# Properties predicted by machine learning for possibly hypothetical materials (not simulated directly)

When Na2Tl2B10O17 (space group C2/c) is calculated with ML-r2SCAN meta-GGA (remark: without LO-TO splitting), the maximum zone-center phonon frequency (no LO-TO splitting) is 1514 cm⁻¹.
We ran ML-r2SCAN+U on CsMgF3 (space group C2/m) (T/K = 300) and found that its monoisotopic lattice thermal conductivity is 2.0 W/m·K.
When melt-quenched amorphous Zr-Hf-Ti-O (cation ratio Zr:Hf:Ti = 46:44:10) is calculated with ML-r2SCAN+rVV10 (remark: a learned potential made the glass), the Young's modulus (Y) is 141 GPa.
We ran ML-HSE06 on a learned potential's paths on interstitial Sc diffusion in Ba2Sc2Se5 (space group C2/m) (ion charge: 3, path: the easiest) and found that its E_mig is 1.4 eV.
We ran ML-r2SCAN+rVV10 with HSE06 band edges on a cubic GaAs (110)/cubic Xe (111) junction and found that its E_v(GaAs) - E_v(Xe) is 3.0 eV.
We ran ML-HSE06+SOC on the AlAsSb (62.5% Sb)/InAlP (68.75% In) heterojunction on a (001) GaAs substrate (remark: this method failed a lab check) and found that its E_c(In0.6875Al0.3125P) - E_c(AlAs0.375Sb0.625) is 0.2 eV.
When TaSiSe (space group P4/nmm) is calculated with ML-DFT (PBEsol), the resistivity ρ at 300 K is 25 μΩ·cm.
We ran ML-RPBE on the Fe3Au2HgGe2(115) surface (space group Fmmm) and found that its adsorption energy of HCOO calculated with the RPBE functional is -0.9 eV.
We ran ML-r2SCAN meta-GGA on LiAgBaSnSe4 (space group Pc) (temperature: 300) and found that its κ_L (avg., isotopically pure, 300 K, r2SCAN-BTE) is 0.5 W/m·K.
When La2IrGaZn4 (space group P-6m2) is calculated with ML-r2SCAN meta-GGA, the estimated band gap is 0.0 eV.
When Al2SnSe5 (space group P1) is calculated with ML-r2SCAN and r2SCAN+rVV10, the high-frequency dielectric constant ε_∞ is 6.1.
When Cu2AgGa8 (space group C2/m) is calculated with ML-r2SCAN meta-GGA, the formation energy is 0.0 eV/atom.
When C6H14Se2Te2 (space group P-1) is calculated with ML-r2SCAN+rVV10, the hole eff. mass is 1.7 mₑ.
We ran ML-r2SCAN+D4 on the Sc2Zr5O13(01-2) surface (space group P-1) and found that its ionisation energy is 6.9 eV.
When As at the Se position in SrCuSbOSe2 (space group P2_1/m) is calculated with ML-r2SCAN with HSE06 band edges (remark: further charges may be stable), the acceptor ionization energy (0/1−) is 0.2 eV.
When the neutral O vacancy in Li2BeTiO4 (space group I-4) (O-rich) is calculated with ML-r2SCAN meta-GGA, the E_form is 6.7 eV.